Machine-learning estimates, not calculations

The Ca_Hf–Fe_Hf center in monoclinic HfO2 was studied in estimated hybrid DFT (HSE06), where its binding energy for Ca_Hf (q = 0) + Fe_Hf (q = 0) → (Ca_Hf-Fe_Hf) (q = 0) (energy cost of separating the pair) equals 0.72 eV.
Within ML-predicted hybrid DFT (HSE06), the B_Si–Be_C center in 4H-CSi is found to have a binding energy for B_Si (q = -1) + Be_C (q = -2) → (B_Si-Be_C) (q = -3) (energy cost of separating the pair) of -1.11 eV.